Surrogate-model predictions

Calculations on a cubic RbI(100)/cubic SrF2(111) junction with estimated r²SCAN+rVV10 yield a work of separation of 0.2 J/m².
Calculations on Immm RbO(001) on Pnma CaZrO3(001) with estimated r²SCAN+rVV10 yield a work of separation of 0.26 J/m².
Calculations on a hexagonal ZrB2(11-20)/orthorhombic P(010) junction with estimated r²SCAN+rVV10 (remark: this method failed a lab check: work of separation) yield a work of separation of 1.82 J/m².
With estimated r²SCAN+rVV10, we obtain for a monoclinic BiSe2(100)/cubic BeS(110) junction a work of separation of 0.43 J/m².
Calculations on a rhombohedral Pt2Te3(0001)/β′-TaRu(101) junction with estimated r²SCAN+rVV10 yield a work of separation of 1.9 J/m².
With estimated r²SCAN+rVV10, we obtain for a rhombohedral PdCoO2(01-12)/monoclinic Pt3Si(110) junction a work of separation of 2.21 J/m².
Calculations on P63/mmc La(0001) on P-3m1 TiTe2(0001) with estimated r²SCAN+rVV10 yield a work of separation of 2.08 J/m².
Calculations on an orthorhombic SrCaGe(001)/rhombohedral GaF3(0001) junction with estimated r²SCAN+rVV10 yield a work of separation of 2.75 J/m².
Calculations on a cubic TaIr3(100)/MAX-phase Ti2GaN(0001) junction with estimated r²SCAN+rVV10 yield a work of separation of 6.27 J/m².
Calculations on Mg(0001) in contact with baddeleyite-structured ZrO2(−111) with estimated r²SCAN+rVV10 (remark: this method failed a lab check: a work of adhesion's change between two substrates) yield a work of separation of 0.99 J/m².
With estimated r²SCAN+rVV10, we obtain for a rhombohedral NiS(02-21)/antifluorite K2Te(110) junction (remark: this method failed a lab check: work of separation) a work of separation of 0.62 J/m².
With estimated r²SCAN+rVV10, we obtain for a hexagonal Nb3S4(11-20)/orthorhombic Ag3PSe4(010) junction (remark: this method failed a lab check: work of separation) a work of separation of 0.52 J/m².
With estimated r²SCAN+rVV10, we obtain for a cubic LaZn(111)/paraelectric BaAl2O4(0001) junction (remark: this method failed a lab check: work of separation) a work of separation of 2.37 J/m².
Calculations on an α-MoGe2(100)/MAX-phase Zr2InN(0001) junction with estimated r²SCAN+rVV10 yield a work of separation of 4.05 J/m².
Calculations on a cubic TaN(100)/hcp Lu(0001) junction with estimated r²SCAN+rVV10 yield a work of separation of 3.13 J/m².
With estimated r²SCAN+rVV10, we obtain for P63/mmc Ti2GaN(0001) on Pnma YAlO3(110) (remark: this method failed a lab check: work of separation) a work of separation of 2.32 J/m².
Calculations on a tetragonal Ba4As2O(101)/chalcopyrite CuBS2(103) junction with estimated r²SCAN+rVV10 yield a work of separation of 1.27 J/m².
With estimated r²SCAN+rVV10, we obtain for a hexagonal TaB2(0001)/hexagonal Sm(0001) junction a work of separation of 3.81 J/m².
With estimated r²SCAN+rVV10, we obtain for an orthorhombic TiGe2(010)/hexagonal perovskite Ba5Ta4O15(0001) junction (remark: this method failed a lab check: work of separation) a work of separation of 0.41 J/m².
Calculations on an orthorhombic V2C(010)/tetragonal CuGaS2(101) junction with estimated r²SCAN+rVV10 (remark: this method failed a lab check: work of separation) yield a work of separation of 2.63 J/m².
With estimated r²SCAN+rVV10, we obtain for a B27-TiB(001)/cubic Ir3Ge7(100) junction a work of separation of 3.39 J/m².
With estimated r²SCAN+rVV10, we obtain for an orthorhombic Pd3Te2(010)/cubic LaAlO3(110) junction (remark: this method failed a lab check: work of separation) a work of separation of 0.82 J/m².
With estimated r²SCAN+rVV10, we obtain for a L21 Co2MnGe(110)/orthorhombic Ir2Si(100) junction a work of separation of 4.04 J/m².
With estimated r²SCAN+rVV10, we obtain for a bcc V(100)/orthorhombic Nb2C(201) junction a work of separation of 5.35 J/m².
Calculations on P63/mmc TaS2(0001) on Pm-3m YB6(111) with estimated r²SCAN+rVV10 yield a work of separation of 1.17 J/m².
With estimated r²SCAN+rVV10, we obtain for a hexagonal K3P(10-10)/perovskite YScO3(110) junction a work of separation of 1.03 J/m².
With estimated r²SCAN+rVV10, we obtain for an orthorhombic CaCl2(010)/antifluorite K2S(110) junction a work of separation of 0.56 J/m².
With estimated r²SCAN+rVV10, we obtain for a NaCl-type LiH(100)/tetragonal BaMoO4(101) junction a work of separation of 0.48 J/m².
With estimated r²SCAN+rVV10, we obtain for an anti-ThCr2Si2-type Gd2BiO2(001)/tetragonal LiOH(001) junction (remark: this method failed a lab check: work of separation) a work of separation of 0.96 J/m².
With estimated r²SCAN+rVV10, we obtain for Ni(111) in contact with WC-terminated W2C(110) (remark: this method has passed no lab check, and failed one on pairs that react) a work of separation of 4.15 J/m².
With estimated r²SCAN+rVV10, we obtain for a bcc V(111)/tetragonal WSi2(101) junction a work of separation of 4.98 J/m².
Calculations on Pnma Nb2C(201) on C2/m NbSb2(10-1) with estimated r²SCAN+rVV10 yield a work of separation of 2.31 J/m².